Estimated by a model fitted to DFT

Formula & Theory & Remark & Ideal work of separation [J m-2] \\
\hline
Co2Si-type Ni2Si (100)–Pd (001) interface & ML-r2SCAN+rVV10 & this method has passed no lab check, and failed one on pairs that react & 3.82 \\
CrO2 (110) on Nb2Se9 (010) & ML-r2SCAN+rVV10 & this method failed a lab check: work of separation & 1 \\
LaCuOSe (102) on tetragonal BaTiO3 (100) & ML-r2SCAN+rVV10 & - & 1.5 \\
CaGeN2 (001) on ZnO (11-20) & ML-r2SCAN+rVV10 & - & 2.71 \\
P6/mmm YB2(10-11) on Pm-3m BaSnO3(110) & ML-r2SCAN+rVV10 & this method failed a lab check: work of separation & 3.26 \\
ScB12 (110) on ScAlO3 (001) & ML-r2SCAN+rVV10 & this method failed a lab check: work of separation & 3.06 \\
IrSi (101) on SrCaGe (001) & ML-r2SCAN+rVV10 & this method failed a lab check: work of separation & 1.94 \\
hexagonal GaN (10-10) on CaPtO3 (001) & ML-r2SCAN+rVV10 & - & 1.9 \\
Co2FeAl (100) on MgB2 (10-11) & ML-r2SCAN+rVV10 & - & 4.2 \\
orthorhombic perovskite-type CaZrO3 (001)–Sc (0001) interface & ML-r2SCAN+rVV10 & this method failed a lab check: a work of adhesion's change between two substrates & 2.29 \\
OsP2 (001) on CuCl (110) & ML-r2SCAN+rVV10 & - & 1.39 \\
Hf5Si3 (10-10) on rhombohedral Ga2O3 (01-12) & ML-r2SCAN+rVV10 & this method failed a lab check: work of separation & 3.23 \\
YScO3 (110) on trigonal GeO2 (10-10) & ML-r2SCAN+rVV10 & - & 2.32 \\
NbB2 (10-11) on β-MoTe2 (001) & ML-r2SCAN+rVV10 & - & 0.65 \\
fluorite-type ThO2 (111)–Sb (0001) interface & ML-r2SCAN+rVV10 & this method failed a lab check: a work of adhesion's change between two substrates & 0.32 \\
Fm-3m Au(111) on P-3c1 Mg4Ta2O9(0001) & ML-r2SCAN+rVV10 & this method failed a lab check: work of separation & 0.89 \\
C2/m MgV2O6(001) on Fddd RuGa2(001) & ML-r2SCAN+rVV10 & - & 1.31 \\
Cmcm YGe(010) on R-3m Ca2AsI(0001) & ML-r2SCAN+rVV10 & this method failed a lab check: work of separation & 0.48 \\
HfH2 (101) on ScAl3C3 (0001) & ML-r2SCAN+rVV10 & this method failed a lab check: work of separation & 1.46 \\
C40-type TaSi2 (11−21)–Nb (110) interface & ML-r2SCAN+rVV10 & this method has passed no lab check, and failed one on pairs that react & 4.17 \\
Ti2GaN (0001) on HfW2 (111) & ML-r2SCAN+rVV10 & - & 5.95 \\
Pm-3m MgAg(110) on Fm-3m Ar(100) & ML-r2SCAN+rVV10 & this method failed a lab check: work of separation & 0.17 \\
SrHg (100) on ZrMo2 (111) & ML-r2SCAN+rVV10 & - & 2.71 \\
RuB2 (001) on BeF2 (10-11) & ML-r2SCAN+rVV10 & this method failed a lab check: work of separation & 0.94 \\